## Pnma CaZrO3(010) on R-3 La4Sn3O12(10-14)
ML-r2SCAN+rVV10 results
remark: this method failed a lab check
work of separation: 1.9 J m-2

## tetragonal W7O17(FO4)2 (P42/nnm)
ML-HSE06 results
estimated bandgap: 0.9 eV

## monoclinic Ta5Al3O6 (C2/c), (100) surface plane
ML-r2SCAN results
surface formation energy: 1.4 J m-2

## monoclinic BaSr3Cd2At4O4 (C2/m)
ML-r2SCAN+rVV10 results
m_h*: 1.3 m_e

## Na3BiSe3 (R3c), (11-26) surface
ML-r2SCAN+rVV10 results
E_vac − E_VBM: 4.6 eV

## orthorhombic MoCrAlB2 (Cmcm), neutral Cr vacancy (V_Cr), Cr-rich
ML-r2SCAN results
defect formation enthalpy ΔH_f: 1.8 eV

## monoclinic La2ZnW3CO15 (C2/c)
ML-r2SCAN results
optical dielectric constant: 3.7

## stack with a mixed oxide of praseodymium (75%) and scandium (25%) between amorphous SiO2 and amorphous HfO2
ML-r2SCAN results
remark: a learned potential made the glass; this method failed a lab check; the HfO2 is largely crystalline
gate threshold voltage shift: -0.52 V